| formula | symmetry | case | theory | EA [eV] |
|---|---|---|---|---|
| CaPdF6 | No. 148 | (11-20) face, from the bulk band edges | ML-r²SCAN+U | 6.7 |